Formula, Space group, System, Theory, Remark, Result
Sr₄GdBiO₈, P2/m, -, ML-r2SCAN+U, without LO-TO splitting, highest Γ-point phonon frequency 620 1/cm
Ru(0001)/Ti-ended Ti₂AlN(0001) interface, -, -, ML-r2SCAN+rVV10, this method failed a lab check, work of interfacial separation per unit area 6.09 J/m²
Hf₈InCN₅, P4mm, -, ML-GGA-PBEsol, -, modulus of rigidity 120 GPa
Al(110)/1L-TiS₃ contact, -, -, ML-r2SCAN+rVV10 with HSE06 band edges, this method failed a lab check, electron injection barrier 0.12 eV
BaLaAlHfO₆, F4̄3m, -, ML-r2SCAN meta-GGA, without LO-TO splitting, highest Γ-point phonon frequency 789 1/cm
Ti(112̄0)/1L-MoSe₂ contact, -, -, ML-r2SCAN+rVV10, -, unrelaxed work of adhesion 3.27 J/m²
In₀.₁₂₅Ga₀.₈₇₅As/InAs interface on Al₀.₁₂₅Ga₀.₈₇₅P(110), -, -, ML-HSE06 with spin–orbit coupling, this method failed a lab check, CBO (InAs relative to In₀.₁₂₅Ga₀.₈₇₅As) -0.70 eV
TaVNi, Amm2, (100) surface, ML-r2SCAN+rVV10, -, surface energy 3.09 J/m²
FeSbO₄(010) surface, Cmmm, from the bulk band edges, ML-r2SCAN+U, -, valence band maximum below the vacuum level 8.03 eV
RbHoO₂(0001)/GeS(100) heterostructure, -, -, ML-r2SCAN+rVV10 with HSE06 band edges, 4f levels left out, VBO (RbHoO₂ relative to GeS) 0.72 eV
Li₂Ni₃CrO₈, C2/m, -, ML-r2SCAN+U, -, hole effective mass m_h* 2.16 m_0
CsRb₂CaCl₅, Immm, -, ML-r2SCAN+rVV10, -, formation energy -2.48 eV per atom
ScTi₅Ga₂PbN₂(0001) surface, P3̄m1, -, an ML model of the study of adsorption in HSE06+D4 (starting from r2SCAN's structures), -, nitrogen adsorption energy E_ads at the HSE06-D4 level -2.79 eV
Ti₆ZnIr(321) surface, Pm3̄, -, ML-GGA-PBEsol, -, electron work function 3.66 eV
NdYB₂N₄(100) surface, C2, -, ML-r2SCAN meta-GGA, 4f levels left out, valence band maximum below the vacuum level 3.61 eV
KN₃(100)/Ba₂SnO₄(001) heterostructure, -, -, ML-r2SCAN+rVV10 with HSE06 band edges, -, VBO (KN₃ relative to Ba₂SnO₄) -0.71 eV